Machine-learning estimates, not calculations

fluorite-type calcium fluoride, Ni–vacancy pair moving on the Ca sublattice, q = -1 / ML-predicted DFT-r2SCAN / migration barrier 2.08 eV
rhombohedral lithium tantalate, interstitial Cd diffusion, q = +2 / ML-predicted DFT-r2SCAN / migration barrier 1.73 eV
orthorhombic disilicon dinitride oxide, interstitial Ru diffusion, q = 0 / ML-DFT-r2SCAN / migration barrier 0.77 eV
ZnSe (space group F-43m), Hf migration by the interstitial mechanism, zinc-blende, charge +1 / ML-predicted DFT-r2SCAN / migration barrier 1.45 eV
fcc iridium, Cr–vacancy pair moving on the Ir sublattice / estimated DFT-r2SCAN / migration barrier 2.39 eV
MgO (space group Fm-3m), Ga migration by the interstitial mechanism, rock-salt, charge -1 / estimated DFT-HSE06 / migration barrier 0.8 eV
3C-silicon carbide, Cd–vacancy pair moving on the Si sublattice, q = +2 / surrogate DFT-HSE06 / migration barrier 5.41 eV
diamond-cubic carbon, interstitial Au diffusion, q = 0 / ML-predicted DFT-r2SCAN / migration barrier 4.58 eV